Properties predicted by machine learning for real and hypothetical materials (not calculations):

Calculations on the PTaO4(011) surface [#15] with ML-r2SCAN+rVV10 yield a valence band maximum below the vacuum level of 6.49 eV.
With ML-r2SCAN+rVV10, we obtain for C10H13ClN2O3S [#4] a bulk modulus B0 of 13.1 GPa.